Estimates from a network trained on simulations for known or invented materials (not calculations)

PdCu6P2 (space group C2/m); ML-DFT (r2SCAN); ρλ product along the least favorable axis 26.2 ×10⁻¹⁶ Ω m²
NaGa3Te5 (space group P213); ML-r2SCAN+rVV10 shifted to the HSE06 gap; photovoltaic efficiency limit of a 0.5 μm film from direct optical transitions 21.2 %